Estimated by a model fitted to DFT

- Sn(101) [I41/amd] grown on MgAl2Se4(0001) [R-3m]: surrogate r²SCAN+rVV10 (remark: this method failed a lab check: work of separation) interface separation energy 0.26 J m-2
- I4/mcm TiSb2(110) on Fddd TiSi2(111): surrogate r²SCAN+rVV10 interface separation energy 1.98 J m-2
- Pm-3m YAg(100) on Fm-3m NdTe(100): surrogate r²SCAN+rVV10 interface separation energy 1.4 J m-2
- LuS(100) [Fm-3m] grown on MnIr(101) [P4/mmm]: surrogate r²SCAN+rVV10 interface separation energy 2.38 J m-2